Estimates, from a fitted model

Columns: ML-estimated high-frequency dielectric constant; ML-estimated characteristic Debye temperature [kelvins]; ML-estimated ε_0; ML-estimated melting point T_m [K]
Ca₃O₇Sn₂ | 3.6 526 13.6 2224
P63mc Al0.64In0.13Ga0.092B0.138N | 4.5 739 10.6 2019
Hg₃CeTe₅ | 13 136 21.7 1024
Bi₂Sn₂O₇ | 5.2 406 30.9 1574
C2/m Ba7EuO12 | 4.0 268 18.0 1662
SiZn₄P₄ | 10 402 13.7 1411
indium monoxide (InO) (R3m) | 5.2 272 10.1 1567
Al0.53In0.47N | 5.0 570 10.2 2103
FHfN | 4.9 416 17.4 2222
BiPr₃O₆ | 4.8 315 26.5 1947
SrB₂Co₂O₇ | 3.7 443 8.1 1527
FeMnZr₂O₆ | 4.5 482 19.1 1860
CrNO₄ | 3.4 415 5.8 896
Y3Ti5Fe3O14 | 6.0 524 20.7 1937
Mn₂H₃Br₃Cl₄ | 3.2 181 5.9 504
CuCl₁.₆F₀.₄ | 3.7 205 5.7 602
ZrSi₂S₆ | 5.7 264 10.2 1319
Se₀.₆S₀.₄ | 6.4 149 8.2 407
Ti₂Y₂K₂CO₁₀ | 3.8 463 26.6 1565
Al0.23In0.02Ga0.75N0.9As0.1 | 5.4 602 10.6 1966
NiGd₂O₄ | 4.8 378 22.5 2153
Li₂Al₃F₁₁ | 1.9 616 5.9 1033